Formula  Theory  Remark  n-type barrier height [eV]
P63/mmc CrSb(10-10) on P21/c SrNb2O6(101)  ML-r2SCAN+rVV10 with HSE06 band edges  this method failed a lab check  0.51
RhSi(100) [P2_13]/RuSi(110) [P2_13] interface  ML-r2SCAN+rVV10 with HSE06 band edges  this method failed a lab check  0.41
TmTl(111) [Pm-3m]/Al2O3(100) [C2/m] interface  ML-r2SCAN+rVV10 with HSE06 band edges  this method failed a lab check; 4f levels left out  1.08
Ni2Si(001) [Pnma]/Sc2Te3(001) [Fddd] interface  ML-r2SCAN+rVV10 with HSE06 band edges  this method failed a lab check  0.22
I4/mmm Hf3Te2(001) on Fm-3m SrS(100), fit 2  ML-r2SCAN+rVV10 with HSE06 band edges  this method failed a lab check  2.34
Mo(110) [Im-3m]/LiO(10-10) [P6_3/mmc] interface  ML-r2SCAN+rVV10 with HSE06 band edges  this method failed a lab check  2.92
Ta2Se(001) [P4/nmm]/AgCd2GaS4(100) [Pmn2_1] interface  ML-r2SCAN+rVV10 with HSE06 band edges  this method failed a lab check  -0.04
Pd(111) [Fm-3m]/YInO3(11-20) [P6_3cm] interface  ML-r2SCAN+rVV10 with HSE06 band edges  this method failed a lab check  1.00
ThN(100) [Fm-3m]/PbS(100) [Fm-3m] interface  ML-r2SCAN+rVV10 with HSE06 band edges  this method failed a lab check  -0.48
P213 CoSi(100) on P3221 CaIr2P2(0001)  ML-r2SCAN+rVV10 with HSE06 band edges  this method failed a lab check  0.45
Ti3AlC(100) [Pm-3m]/HgCdTe2(100) [P-4m2] [zincblende (110)] interface  ML-r2SCAN+rVV10 with HSE06 band edges  this method failed a lab check  -0.48
Cmcm Pd3Te2(010) on P-4m2 InGaAs2(100) [zincblende (110)]  ML-r2SCAN+rVV10 with HSE06 band edges  this method failed a lab check  0.17
Fm-3m Al(110) on P21/c La2SiO5(010), fit 2  ML-r2SCAN+rVV10 with HSE06 band edges  this method failed a lab check  1.76
Mo3Te4(11-20) [R-3]/Te(10-10) [P3_121] interface  ML-r2SCAN+rVV10 with HSE06 band edges  this method failed a lab check  0.49
P63/mmc V2AlC(0001) on R3m InGaZnO4(11-20)  ML-r2SCAN+rVV10 with HSE06 band edges  this method failed a lab check  -0.17
PrMg2(100) [Fd-3m]/NaCl(100) [Fm-3m] interface  ML-r2SCAN+rVV10 with HSE06 band edges  this method failed a lab check; 4f levels left out  1.38
Ni2Si(001) [Pnma]/Ga2AsP(100) [P-4m2] [zincblende (110)] interface  ML-r2SCAN+rVV10 with HSE06 band edges  this method failed a lab check  1.08
Ag2F(10-10) [P-3m1]/CaMg2Bi2(10-11) [P-3m1] interface  ML-r2SCAN+rVV10 with HSE06 band edges  this method failed a lab check  1.11
YGe3(010) [Cmcm]/RuP2(101) [Pnnm] interface  ML-r2SCAN+rVV10 with HSE06 band edges  this method failed a lab check  0.47
Ni3Sn4(100) [C2/m]/GeF2(100) [P2_12_12_1] interface  ML-r2SCAN+rVV10 with HSE06 band edges  this method failed a lab check  2.60
TiAl3(001) [I4/mmm]/SrTiN2(001) [P4/nmm] interface  ML-r2SCAN+rVV10 with HSE06 band edges  this method failed a lab check  -0.05
Pt(110) [Fm-3m]/CaO(100) [Fm-3m] interface  ML-r2SCAN+rVV10 with HSE06 band edges  this method failed a lab check  2.71
Hf(10-10) [P6_3/mmc]/BaMoO4(001) [I4_1/a] interface  ML-r2SCAN+rVV10 with HSE06 band edges  this method failed a lab check  0.63
TaB2(10-11) [P6/mmm]/InGaSb2(112) [P-4m2] [zincblende (110)] interface  ML-r2SCAN+rVV10 with HSE06 band edges  this method failed a lab check  -0.12